Surrogate-model predictions

We ran estimated r2SCAN+rVV10 on Pm-3m Ni3Si(110) on Pm-3m Sr3SnO(100) and found that its interface separation energy is 2.58 J m-2.

When Pnnm CuSe2(010) on P63/mmc K3Sb(10-11) is calculated with estimated r2SCAN+rVV10 (remark: this method failed a lab check: work of separation), the interface separation energy is 0.75 J m-2.

We ran estimated r2SCAN+rVV10 on La(001) on ZrO2(101) (tetragonal zirconia structure) (remark: this method failed a lab check: a work of adhesion's change between two substrates) and found that its work of interfacial separation per unit area is 1.42 J m-2.

We ran estimated r2SCAN+rVV10 on Co₂MnSi(111)/Na(111) and found that its interface separation energy is 1.65 J m-2.

We ran estimated r2SCAN+rVV10 on a Ca(001)/PtSi(210) stack (remark: this method has passed no lab check, and failed one on pairs that react) and found that its work of interfacial separation per unit area is 2.58 J m-2.

When Pd₄S(100)/Rh₂P(110) is calculated with estimated r2SCAN+rVV10, the interface separation energy is 3.13 J m-2.

When Sr₂Nb₂O₇(010)/Gd₃BiO₃(100) is calculated with estimated r2SCAN+rVV10, the interface separation energy is 1.1 J m-2.

When SrMg(100)/bcc W(110) is calculated with estimated r2SCAN+rVV10, the interface separation energy is 2.52 J m-2.